ML estimates for known or invented materials (not first-principles results)

Crystal & Space group & Case & Theory & Remark & Result \\
\hline
a-Si–Ge–O–N (24.5 at.% Si, 13.8 at.% Ge, 32.1 at.% O and 29.6 at.% N) & - & - & ML-r2SCAN+rVV10 & a learned potential made the glass & density (d) 3.36 g/cc \\
Hf6Nb3In3SN4 & Fd-3m & - & ML-hybrid DFT (HSE06) & - & estimated VBM–CBM gap 0.00 eV \\
KNaWF$_6$ & P$\bar{3}$1c, #163 & - & ML-r2SCAN+U & - & CBM effective mass 34 m_e \\
P63/mmc YSF(10-10) on Pm-3m TbHg(110) & - & - & ML-r2SCAN+rVV10 & this method failed a lab check & ideal work of separation (W$_{sep}$) 1.21 J/m² \\
Pnma SrCaSi(101) on I-42d CuInSe2(101) & - & - & ML-r2SCAN+rVV10 with HSE06 band edges & - & valence band discontinuity ΔE$_v$ (positive if higher in the film) 0.43 eV \\
ZnGa$_2$CuNi$_2$ & Cmmm, #65 & - & ML-DFT (r2SCAN) & - & compression modulus 144 GPa \\
YAl5Cr2O14 & P21 & - & ML-r2SCAN+U+rVV10 & - & enthalpy of formation -2.94 eV/atom \\
CuGe$_2$As$_3$ & P2/m, #10 & - & ML-DFT (r2SCAN) & - & estimated VBM–CBM gap 0.00 eV \\
PbZrO$_3$–Pb$_{0.5}$Sr$_{0.5}$TiO$_3$ heterointerface, strained to LaScO$_3$ (001) & - & - & an ML model of a dielectric-dependent hybrid + SOC & this method failed a lab check & valence band discontinuity ΔE$_v$ (positive if higher in the first layer) -0.06 eV \\
Ba$_2$BRuO$_6$ & Fm$\bar{3}$m, #225 & - & ML-r2SCAN and HSE06 & - & ε$_s$ 25.6 \\
amorphous Al51Si35P14 oxide & - & - & ML-DFT (r2SCAN) & a learned potential made the glass & ε$_s$ 5.39 \\
Pt$_3$Al & I4/mcm, #140 & - & ML-DFT (r2SCAN) & - & compression modulus 239 GPa \\
BaLaO$_2$ & Fd$\bar{3}$m, #227 & - & ML-DFT (PBEsol) & - & resistivity ρ at 300 K 24.2 μΩ-cm \\
MnNi6Rh & P4/mmm & (001) surface & ML-DFT (r2SCAN) & - & surface energy σ 2.36 J/m² \\
CaP2O6 & Pnnm & (130) surface & ML-DFT (r2SCAN) & - & surface energy σ 0.53 J/m² \\
HfMn$_{15}$Si$_2$O$_{36}$ & C2, #5 & - & ML-hybrid DFT (HSE06) & - & estimated VBM–CBM gap 2.45 eV \\
TiS$_3$(10$\bar{1}$) (P2$_1$/m)/HfO$_2$(111) (Fm$\bar{3}$m) interface & - & - & ML-r2SCAN+rVV10 with HSE06 band edges & - & valence band discontinuity ΔE$_v$ (positive if higher in the film) 2.48 eV \\
Ti$_6$CoBi$_2$ & P$\bar{6}$2m, #189 & - & ML-r2SCAN, quasi-harmonic to first order & - & r2SCAN-calculated average linear thermal expansivity at T = 300 K 10.6 ×10⁻⁶ K⁻¹ \\
a-FeTiH (atomic ratio Fe:Ti:H = 33:31:36, ρ = 2.090 g/cm³) & - & - & ML-r2SCAN+rVV10 & a learned potential made the glass & modulus of elasticity in tension 130 GPa \\
CaHg$_2$TeO$_6$ & R$\bar{3}$, #148 & point defect Cl$_{O}$ & ML-r2SCAN with HSE06 band edges & further charges may be stable & (0/−) thermodynamic transition level above the valence band edge 2.53 eV \\
Zn$_2$SiTe$_4$ & I$\bar{4}$, #82 & - & ML-DFT (r2SCAN) & without LO-TO splitting & ω$_{max}$(Γ) 344 cm⁻¹ \\
a-Zn$_{15.8}$Ti$_{10.7}$Si$_{7.9}$In$_{5.1}$O$_{60.6}$ & - & - & ML-DFT (r2SCAN) & a learned potential made the glass & ε$_s$ 14.2 \\
CdGeN$_2$ & I$\bar{4}$2d, #122 & cadmium vacancy (V$_{Cd}$) diffusion, ion charge: 2, path: the easiest & ML-r2SCAN+rVV10 on a learned potential's paths & - & diffusion barrier 1.13 eV \\
ZrTi2Si6 & Cmcm & (133) surface & ML-DFT (r2SCAN) & - & work function φ 4.37 eV \\